Surrogate-model predictions

formula, theory, remark, W_sep [J m-2]
cubic LaMg₂(100)/cubic TiC(100) junction, ML-r2SCAN+rVV10, -, 2.2
orthorhombic RuGa₂(010)/monoclinic MgV₂O₆(001) junction, ML-r2SCAN+rVV10, -, 0.7
rock-salt InTe(100)/cubic Pd₃Sn(100) junction, ML-r2SCAN+rVV10, -, 2.2
F-43m BeS(111)A on Fm-3m CaF2(111), ML-r2SCAN+rVV10, -, 0.8
Im-3m Cr(110) on F-43m GaAs(100), ML-r2SCAN+rVV10, this method failed a lab check: work of separation, 2.5
P42/mnm MoO2(100) on P4/mmm TiAlN2(001) [rock salt (100)], ML-r2SCAN+rVV10, -, 2.2
tetragonal MnGa(001)/monoclinic Pt₃Si(10-1) junction, ML-r2SCAN+rVV10, -, 3.8
Fm-3m HoS(100) on P63/m Si3N4(10-10), ML-r2SCAN+rVV10, this method failed a lab check: work of separation, 2.1
rhombohedral NaLuS₂(10-14)/tetragonal LaCuOSe(102) junction, ML-r2SCAN+rVV10, -, 1
hcp Os(0001)/tetragonal LaOF(101) junction, ML-r2SCAN+rVV10, this method failed a lab check: work of separation, 1.2
cubic ScS(100)/cubic CuCl(100) junction, ML-r2SCAN+rVV10, this method failed a lab check: work of separation, 1.1
hexagonal CuS(0001)/monoclinic TaS₃(10-1) junction, ML-r2SCAN+rVV10, -, 0.6
cubic Ge(111)/orthorhombic KAuO₂(001) junction, ML-r2SCAN+rVV10, -, 0.3
D022 NbGa₃(001)/orthorhombic TlAgTe(100) junction, ML-r2SCAN+rVV10, this method failed a lab check: work of separation, 1.1
orthorhombic Nb₂B₃(010)/fcc Rh(111) junction, ML-r2SCAN+rVV10, -, 5.2
hexagonal Cd(0001)/tetragonal Nb₅Te₄(100) junction, ML-r2SCAN+rVV10, -, 0.4